compound; symmetry; method; ΔE_ads(OH) at the RPBE level [eV]
orthorhombic Co₂TiEr₂Si₃ (010); Cmcm; ML-RPBE; -1.71